Values estimated by a neural network for known or invented materials:

NiSb2(010)/BaS(100) / ML-r²SCAN+rVV10 with HSE06 band edges (remark: this method failed a lab check) / electron Schottky barrier: 1.5 eV
C4H14F5N2Sc (space group C2) / ML-HSE06 / ε_inf: 2.2
Mn2VO3(AsO4) (space group Cm) / ML-HSE06 / predicted VBM–CBM gap: 2.8 eV
1L GeSe in contact with NiSi2(110) / ML-r²SCAN+rVV10 with HSE06 band edges (remark: this method failed a lab check) / electron Schottky barrier: 1.1 eV
amorphous 70Lu2O3-30Y2O3 (mol%) / ML-r²SCAN+rVV10 (remark: a learned potential made the glass) / formation energy per atom (E_form): -3.7 eV atom⁻¹
Ir11Th6 (space group Imm2), (100) facet / ML-r2SCAN / E_surf: 1.7 J m-2
1L Bi2Te3 in contact with Sb(01-12) / ML-r²SCAN+rVV10 with HSE06 band edges (remark: this method failed a lab check) / electron Schottky barrier: -0.6 eV
β-Al0.25In0.5Ga1.25O3/β-Al0.75In0.5Ga0.75O3 on β-Al0.5In0.5GaO3(010) / an ML model of a dielectric-dependent hybrid + SOC (remark: this method failed a lab check) / barrier height for electrons going from the first layer to the second layer: 0.3 eV
ZrBe2Ge2 (space group P4/nmm) / ML-HSE06 / predicted VBM–CBM gap: 0.0 eV
AlSI (space group P21/c), (010) facet / ML-r²SCAN+rVV10 / ionization energy: 6.6 eV
ScTi2Ni3 (space group P1) / ML-PBEsol / rigidity modulus: 43 GPa
In0.1875Ga0.8125As0.5625P0.4375/Ge heterojunction (substrate: GaAs(110)) / ML-HSE06 + SOC (remark: this method failed a lab check) / barrier height for holes going from the first layer to the second layer: -0.7 eV
HgY2Si2S8 (space group Cc) / ML-r2SCAN / conduction-band effective mass: 1.3 m0
TlLuF6 (space group R-3) / ML-r2SCAN / predicted VBM–CBM gap: 4.1 eV
Sc6Ir2Pd (space group P-3m1), neutral Sc vacancy, Sc-rich / ML-r2SCAN / formation energy E_f: 1.4 eV
amorphous 41.7Sc2O3-20.9Na2O-26.1ZnO-11.3Ga2O3 (mol%) / ML-r2SCAN (remark: a learned potential made the glass) / total dielectric constant (electronic + ionic): 15
Ba3Cu3Si2 (space group R-3m) / ML-PBEsol / room-temperature resistivity: 74 μΩ cm
La2In4S9 (space group Cc), La and In on each other's sites, charge: 0 / ML-r²SCAN+rVV10 / formation energy of a pair of neighbouring anti-site defects: 1.3 eV
Sr2Cr3Sb2O2 (space group I4/mmm), (118) facet / ML-r2SCAN / E_surf: 0.9 J m-2
Mn2RuSn (space group I-4m2), (116) facet / ML-r²SCAN+rVV10 / WF: 4.4 eV
Cu(111)/LaGaO3(100) stack / ML-r²SCAN+rVV10 (remark: this method failed a lab check) / work of separation: 1.2 J m-2
Pd6PtAg2 (space group C2/m) / ML-r2SCAN / rigidity modulus: 50 GPa
amorphous 82HfO2-18TeO2 (mol%) / ML-r²SCAN+rVV10 (remark: a learned potential made the glass) / density: 8.5 g/cm³
SrMnCoPt2N4 (space group P2/m) / ML-r2SCAN / plasma frequency: 2.7 eV